Approximate values: calculated results with some random noise added.

System: a Ti–vacancy defect pair (TiHf–VSi) in hafnium(IV) silicate (No. 141) (remark: Ti_Hf–v_Si(-4) may not be converged; the host may rearrange around Ti_Hf–v_Si(-5); Ti_Hf–v_Si(-5) may not be converged; Ti_Hf–v_Si can rearrange into a lower defect); functional: approximate PBE0; trap level Et − Ev (5−/4−): 6.42 eV.
With the approximate r2SCAN meta-GGA functional, the segregation energy from bulk Ge for interstitial lithium at the interface of Si0.5Ge0.5 grown on (001)-oriented germanium (1.55×10¹⁴ per cm²) (remark: the alloy is an ordered stand-in) works out to -0.09 eV.
Note on the Mo(Y) alloy at 550 K: segregation free energy at grain boundaries (ΔF_seg) with approximate r2SCAN meta-GGA is -1.60 eV.
According to approximate r2SCAN meta-GGA, the lowest obtained energy ΔE_min at 4.37 Å defect spacing and charge -1, measured from the closest-pair configuration for a Hf–Li defect pair (HfAl–LiAl) in aluminium nitride equals 0.53 eV.
Within the approximate HSE06 hybrid DFT approximation, the binding energy Eb (neutral defects, positive means attraction) for a Hf–vacancy defect pair (HfAl–VO) in rhombohedral lanthanum aluminium oxide takes the value 0.02 eV.
The predicted peak energy of the highest guest-atom jump for vacancy-mediated C diffusion on the O sublattice in magnesium monoxide (q = -2), using approximate HSE06 hybrid DFT, is about 4.02 eV.
If approximate r²SCAN with HSE06 band edges is used for a TaV2/CdTe(001) stack (remark: this method failed its lab check), the resulting n-type SBH is 0.5 eV.
Modelling S for Si in plane 3 (site 1, with 4 Si as neighbours) at a contact of amorphous Ti0.50Si0.50 on Si, wide sample 7 with approximate r²SCAN (VASP, relaxed), one finds that the electron injection barrier shift is -0.27 eV.
